Surrogate-model predictions

We ran ML-r²SCAN+rVV10 on FeP2(010) covered by Mo3Si(110) (remark: this method failed a lab check: work of separation) and found that its work of separation is 3.94 J/m². We ran ML-r²SCAN+rVV10 on Sc2Se3(001) covered by AgAlS2(110) and found that its work of separation is 0.55 J/m². We ran ML-r²SCAN+rVV10 on LaScO3(111) covered by ZnSb(010) and found that its work of separation is 0.71 J/m². We ran ML-r²SCAN+rVV10 on LaCu2(10-11) covered by Co2MnGa(110) and found that its work of separation is 2.87 J/m².